Estimates from a network trained on simulations for real and hypothetical materials (not calculations):

crystal; theory; remark; electron barrier from the first layer into the second [eV]
junction between AlxGa1−xAs (x = 0.3125) and Si1−xSnx (x = 0.0625), (001) orientation, at the in-plane lattice constant of Si; ML-HSE06 + spin-orbit coupling; this method failed a lab check; -0.44